Estimated by a model fitted to DFT

compound	symmetry	system	functional	result
wurtzite ZnO	P6_3mc, hexagonal	Si_O–Co_i complex	ML-HSE06	association energy ((Si_O–Co_i)••• from Si_O• + Co_i••, positive means attraction) 0.76 eV
zinc-blende SiGe	-	As_Si–N_i complex, modeled as an ordered alloy	estimated HSE06	association energy (p-type limit, EF = Ev, positive means attraction) -0.04 eV
4H-SiC	P63mc	Si on C's site next to a vacancy of Si	ML-predicted HSE06	association energy (neutral pair from neutral constituents, positive means attraction) 2.62 eV
cuprite Cu2O	-	C_O–C_i complex	estimated HSE06	association energy (EF = Ev + Eg/2, positive means attraction) 2.99 eV